Machine-learning estimates, not calculations

At the ML-predicted HSE06 level, Co migration by the interstitial mechanism in SiC [F-43m] (3C, charge +3) shows a migration barrier of 3.54 eV.